Surrogate-model predictions

{"formula": "m-hafnium(IV) oxide", "case": "N-In pair (N_{i}–In_{Hf})", "xc": "ML-predicted HSE06 hybrid DFT", "remark": "shallow levels aren't counted", "transition level above valence band (+3/+2) [eV]": 0.12}
{"formula": "4H-carborundum", "sg": "P63mc", "case": "P-In pair (P_{C}–In_{C})", "xc": "ML-predicted HSE06 hybrid DFT", "remark": "shallow levels aren't counted", "transition level above valence band (+2/+1) [eV]": 0.69}